crystal & symmetry & case & method & formation energy [eV] \\
\hline
Al8In5 & R3m & neutral aluminum monovacancy, in the aluminum-rich limit & ML-r2SCAN & 0.0 \\
Ga3Nb2Ta4C3 & C2/c & neutral niobium monovacancy, in the niobium-rich limit & ML-r2SCAN & 3.0 \\
Ti2SrBaS6 & I4mm & neutral titanium monovacancy, in the titanium-rich limit & ML-r2SCAN & 6.2 \\
PtNiSr3O6 & R-3c & neutral oxygen monovacancy, in the oxygen-rich limit & ML-r2SCAN+U & 3.4 \\
Mg2NdS9 & P4/mmm & neutral neodymium monovacancy, in the neodymium-rich limit & ML-r2SCAN & 7.7 \\
Sn4Au2Th2Nd & C2/m & neutral thorium monovacancy, in the thorium-rich limit & ML-r2SCAN & 3.0 \\
LaCa3S4 & P-31m & neutral sulfur monovacancy, in the sulfur-rich limit & ML-r2SCAN+rVV10 & 5.4 \\
Al4Pt2Ir4NbPb5Sb2 & Amm2 & neutral platinum monovacancy, in the platinum-rich limit & ML-r2SCAN & 2.0 \\
Lu8MgCd3Se16 & P-4m2 & neutral Se vacancy, Se-rich & ML-r2SCAN+rVV10 & 3.6 \\
RuZr3O8 & Immm & neutral oxygen monovacancy, in the oxygen-rich limit & ML-r2SCAN & 4.3 \\
B4MgPt5 & P4/mmm & neutral boron monovacancy, in the boron-rich limit & ML-r2SCAN & -0.4 \\
Ag4GeSb4Pb4O18 & P-1 & neutral oxygen monovacancy, in the oxygen-rich limit & ML-r2SCAN & 2.3 \\
MnW3 & I4/mmm & neutral Mn vacancy, Mn-rich & ML-r2SCAN & 2.6 \\
Zn6Te3SeS2 & P4122 & neutral sulfur monovacancy, in the sulfur-rich limit & ML-r2SCAN+rVV10 & 3.7 \\
ZnSc2BaS5 & I4/mcm & neutral barium monovacancy, in the barium-rich limit & ML-r2SCAN & 6.9 \\
Cu2KPSe4 & P213 & neutral selenium monovacancy, in the selenium-rich limit & ML-r2SCAN+rVV10 & 1.3 \\